Surrogate-model predictions

Lu on Al's site next to interstitial C in zinc-blende AlAs was studied in estimated HSE06, where its complex binding energy, Lu_Al(0) + C_i(0) → Lu_Al–C_i(0) equals 0.42 eV.
Within ML-estimated HSE06, the nearest-neighbour pair of Si on the In sublattice and the Li interstitial in bixbyite In2O3 (Ia-3) is found to have a binding energy (positive if they attract) (Si_In(+1) + Li_i(+1) → Si_In–Li_i(+2)) of 0.1 eV.
A nearest-neighbor pair of Lu replacing a Hf atom and substitutional Cd on the Hf sublattice in monoclinic HfO2 was studied in surrogate HSE06, where its binding energy (positive if they attract) (Cd_Hf(+1) + Lu_Hf(0) → Cd_Hf–Lu_Hf(+1)) equals 0.74 eV.
A nearest-neighbor pair of a Cr_i interstitial and a lithium atom occupying a gallium site in InGaZnO4 (P2/m) (an ordered alloy) was studied in surrogate HSE06, where its binding energy (attraction positive) for Li_Ga(-2) + Cr_i(+1) → Li_Ga–Cr_i(-1) equals 1.63 eV.
A nearest-neighbor pair of zinc replacing a gallium atom and a Mo_Ga substitution in β-Ga2O3 (C2/m) was studied in ML-predicted HSE06 (remark: shallow levels aren't counted), where its ε(0/-1) above the valence band maximum equals 3.6 eV.
The 1NN complex of the Zn_C substitutional defect with one Cl atom in place of a host Si atom in 4H-SiC was studied in ML-estimated HSE06, where its binding energy for E_F pinned at the conduction band's bottom equals 1.46 eV.
The Al_Sn-B_Sn pair in litharge-type SnO was studied in ML-predicted HSE06, where its binding energy when E_F lies at the conduction band's bottom equals -0.02 eV.
Within ML-estimated HSE06, substitutional yttrium on the beryllium sublattice beside carbon at an oxygen site in wurtzite BeO (P63mc) (remark: shallow levels aren't counted) is found to have a E(+5/+4) − E_VBM of 0.19 eV.